Surrogate-model predictions for materials that may not exist

Crystal; Symmetry; Case; Theory; Remark; Transition level above valence band (+1/0) [eV]
orthorhombic In2O5Sn; #63; substitutional Zr on the In site (Zr_In); ML-r2SCAN with HSE06 band edges; further charges may be stable; 2.85
cubic H8O10TeU; #198; H interstitial (H_i); ML-r2SCAN with HSE06 band edges; further charges may be stable; 3.00
rhombohedral nickel(II) titanate; #148; substitutional F on the O site (F_O); ML-HSE06; further charges may be stable; 3.49
CsMnBi; P4/nmm; Bi vacancy; ML-HSE06; further charges may be stable; 0.84
BaSi6ON8; Imm2; Bi on Si's site; ML-r2SCAN with HSE06 band edges; further charges may be stable; 1.89
Cu2CdGeTe4; I-42m; interstitial H; ML-HSE06; further charges may be stable; 0.59
orthorhombic Ba2GaTe5Y; #36; substitutional N on the Te site (N_Te); ML-r2SCAN+rVV10 with HSE06 band edges; further charges may be stable; 0.27
cubic O6Ra2SnZr; #225; vacant O site (Va_O); ML-r2SCAN with HSE06 band edges; further charges may be stable; 2.85
MgSeO3; Pnma; C on O's site; ML-HSE06; further charges may be stable; 2.37
orthorhombic GeO16Sn7; #71; substitutional Br on the O site (Br_O); ML-HSE06; further charges may be stable; 2.84
scheelite-type rubidium periodate; -; vacant O site (Va_O); ML-HSE06; further charges may be stable; 1.16
monoclinic magnesium metasilicate; #15; substitutional N on the O site (N_O); ML-HSE06; further charges may be stable; 1.03
orthorhombic CaTe4Y2; #62; substitutional vanadium on the Y site; ML-r2SCAN with HSE06 band edges; further charges may be stable; 0.01
RhYSe; P213; Se vacancy; ML-DD-RSH-CAM; further charges may be stable; 0.41
rhombohedral Ag3S8SnY3; #166; S interstitial (S_i); ML-r2SCAN+rVV10 with HSE06 band edges; further charges may be stable; 0.38
tetragonal AlAs2Ga; #115; As antisite on the Ga site (As_Ga); ML-HSE06; further charges may be stable; 0.90
SrGa2Si2O8; P21/c; Si vacancy; ML-r2SCAN with HSE06 band edges; further charges may be stable; 2.15
tetragonal Bi2ClErO4; #123; substitutional Sn on the Bi site (Sn_Bi); ML-r2SCAN with HSE06 band edges; "further charges may be stable; 4f levels left out"; 1.30
LuTaO4; C2/c; interstitial Ta; ML-DD-RSH-CAM; further charges may be stable; 5.20
Sr5Ca5Hf6As4O32; R-3; interstitial Ca; ML-HSE06; further charges may be stable; 4.34
orthorhombic barium zinc fluoride; #36; substitutional Cl on the F site (Cl_F); ML-r2SCAN with HSE06 band edges; further charges may be stable; 1.17
rhombohedral MgNi3S4; #166; substitutional Mn on the Ni site (Mn_Ni); ML-HSE06; further charges may be stable; 0.48
anti-bixbyite magnesium phosphide; -; substitutional S on the P site (S_P); ML-HSE06; further charges may be stable; 2.27
orthorhombic dithallium tritelluride; #36; vacant Tl site (Va_Tl); ML-r2SCAN+rVV10 with HSE06 band edges; further charges may be stable; 0.14